Estimates for ideal, clean interfaces

- Fd-3m MgCu2(111)/R-3c titanium(III) oxide (01-12) interface: surrogate r2SCAN+rVV10 interfacial work of separation 1.54 J/m^2
- P4_2/mnm iridium oxide (100)/Pa-3 MgSe2(110) interface: surrogate r2SCAN+rVV10 (remark: this method failed a lab check: work of separation) interfacial work of separation 1.81 J/m^2
- Pm-3m TbMg(110)/Pm-3n Nb3Au(110) interface: surrogate r2SCAN+rVV10 interfacial work of separation 3.07 J/m^2
- F-43m silicon carbide (110)/R-3m strontium nitride iodide (10-14) interface: surrogate r2SCAN+rVV10 interfacial work of separation 1.57 J/m^2
- Pnma lanthanum gallate (100)/F-43m zinc sulfide (110) interface: surrogate r2SCAN+rVV10 interfacial work of separation 1.3 J/m^2
- P63/mmc Ti2GaC(0001) on Fm-3m DyH2(111): surrogate r2SCAN+rVV10 interfacial work of separation 2.56 J/m^2
- P6_3/mmc V2GaC(0001)/Pmmn copper germanide (001) interface: surrogate r2SCAN+rVV10 interfacial work of separation 4.08 J/m^2
- P2_12_12 Pd7Se4(010)/Cmcm LaRh(010) interface: surrogate r2SCAN+rVV10 interfacial work of separation 2.62 J/m^2